Sr2Zn3Fe8Ag3F36 (space group P1); ML-r2SCAN+U and HSE06; εs: 9